Approximate values: calculated results with some random noise added.

If you need the trap depth Ec − Et (0/2-) for a lanthanum–gallium defect pair (La_Zr–Ga_Hf) in ordered Hf₀.₅Zr₀.₅O₂ (Pc, ordered alloy structure) (remark: the host may rearrange around Ga_Hf–La_Zr(0)), approximate DFT-HSE06 gives 4.53 eV.
Modelling N on O's site next to Y on Hf's site in HfSiO4 (I41/amd) (remark: the host may rearrange around N_O–Y_Hf(+1)) with approximate DFT-HSE06, one finds that the donor ionization energy (+/0) is about 5.59 eV.
Within the approximate DFT-HSE06 approximation, the trap depth Ec − Et (0/-) for a missing fluorine atom (v_F) in calcium difluoride (Fm-3m) takes the value about 1.0 eV.
With the approximate DFT-HSE06 functional, the trap depth Ec − Et (0/-) for a hydrogen–tin defect pair (Hᵢ–Sn_Si) in low quartz (silicon(IV) oxide) works out to 3.41 eV.
Our approximate DFT-HSE06 estimate of the trap depth Ec − Et (+/-) for an interstitial fluorine atom (Fᵢ) in alpha-gallium mononitride (remark: F_i can rearrange into a lower defect) is 2.40 eV.
Next is a hydrogen–nitrogen defect pair (Hᵢ–N_C) in cubic diamond (carbon), where approximate DFT-HSE06 puts the donor ionization energy (+/0) at 4.21 eV.
Result for a hydrogen–tungsten defect pair (Hᵢ–W_Mo) in molybdenite (moly disulfide) (P6₃/mmc), approximate DFT-HSE06 level, donor ionization energy (+/0): about 0.11 eV.
With the approximate DFT-HSE06 functional, the trap depth Ec − Et (0/-) for an oxygen divacancy (v_O–v_O) in cubic scandium sesquioxide (Ia-3) works out to 0.4 eV.
